Machine-learning estimates, not calculations

Formula  Symmetry  Case  Theory  Remark  Result
rock-salt MgO  -  Mg replacing an O atom next to a Be atom at an interstitial site  ML-HSE06  shallow levels aren't counted  ε(+4/+2) referenced to the valence band edge 2.95 eV
bulk 2H-MoS2  -  Y in place of one Mo atom paired with a Cu atom at an interstitial site  estimated HSE06  -  binding energy (positive if they attract) (between neutral defects) 1.85 eV
silicon  -  zinc in place of one silicon atom beside a palladium atom occupying a silicon site  ML-HSE06  -  binding energy (positive if they attract) (Pd_Si(0) + Zn_Si(-1) → Pd_Si–Zn_Si(-1)) 1.36 eV
monoclinic ZrO2  P21/c  substitutional Te on the O sublattice paired with Y in place of one Zr atom  surrogate HSE06  -  binding energy (positive if they attract) (Te_O(0) + Y_Zr(-1) → Te_O–Y_Zr(-1)) 0.28 eV